These calculated values have been blurred a little, so none is exact

Task: estimate the approximate HSE06 result for a defect pair of Ge substituting for Y and the O vacancy in C-type Y₂O₃.
Answer: transition level above valence band (-1/-2) 4.11 eV

Task: estimate the approximate HSE06 result for a defect pair of La substituting for Hf and Lu substituting for Hf in monoclinic HfO₂ (remark: the host may rearrange around La_Hf–Lu_Hf(+2); the host may rearrange around La_Hf–Lu_Hf(+1)).
Answer: transition level above valence band (+2/+1) 0.4 eV

Task: estimate the approximate HSE06 result for an oxygen divacancy in ordered Hf₀.₅Zr₀.₅O₂ (Pc) (an ordered alloy).
Answer: binding energy (positive if they attract) (v_O(+2) + v_O(+2) → v_O–v_O(+4)) -0.29 eV

Task: estimate the approximate HSE06 result for a defect pair of Al substituting for Ga and Mg substituting for Ga in monoclinic Ga₂O₃.
Answer: binding energy (positive if they attract) (Fermi level at the conduction band's bottom) 0.06 eV

Q: What does approximate HSE06 give for Mg on Si's site next to N on C's site in 4H-SiC (P63mc)?
A: The binding energy (positive if they attract) (Mg_Si(0) + N_C(+1) → Mg_Si–N_C(+1)) is 1.47 eV.

Q: What does approximate HSE06 give for a defect pair of Ga substituting for Zr and Ge substituting for Zr in baddeleyite (ZrO₂) (remark: the host may rearrange around Ga_Zr–Ge_Zr(+1))?
A: The binding energy (positive if they attract) (Ga_Zr(0) + Ge_Zr(+1) → Ga_Zr–Ge_Zr(+1)) is 0.63 eV.

Task: estimate the approximate HSE06 result for a defect pair of Si substituting for La and Si substituting for La in A-La₂O₃.
Answer: binding energy (positive if they attract) (Si_La(+1) + Si_La(+1) → Si_La–Si_La(+2)) -0.57 eV

Q: What does approximate HSE06 give for a defect pair of Ca substituting for Al and the Al vacancy in wurtzite AlN (P6₃mc) (remark: Ca_Al–v_Al(+1) can rearrange into a lower defect; the host may rearrange around Ca_Al–v_Al(+1); the host may rearrange around Ca_Al–v_Al(0); Ca_Al–v_Al can rearrange into a lower defect)?
A: The transition level above valence band (+1/0) is 1.69 eV.

Task: estimate the approximate HSE06 result for vacancy-assisted diffusion of substitutional Mg on Be sites in wurtzite BeO (2- charge state).
Answer: migration barrier (within the (0 0 1) plane) 1.95 eV

Q: What does approximate HSE06 give for interstitial vanadium diffusion in diamond-cubic C (neutral charge state, unpaired electrons: 1)?
A: The migration barrier (in all three dimensions) is 2.11 eV.

Q: What does approximate HSE06 give for a defect pair of N on the B site and the B vacancy in h-BN (P6₃/mmc) (remark: N_B–v_B(+3) can rearrange into a lower defect; a lower state of N_B–v_B(+3) may be missing; N_B–v_B(+3) may not be converged; N_B(+2) may not be converged; v_B can rearrange into a lower defect)?
A: The binding energy (positive if they attract) (Fermi level at the valence band's top) is 4.12 eV.

Task: estimate the approximate HSE06 result for a defect pair of La substituting for Al and H at an interstitial site in alpha-Al₂O₃.
Answer: binding energy (positive if they attract) (between neutral defects) 0.01 eV